Surrogate-model predictions

With ML-predicted HSE06, we obtain for Pd migration by the interstitial mechanism in HfO2 (space group Pca21) (polar orthorhombic, charge +2) a migration barrier of 2.26 eV.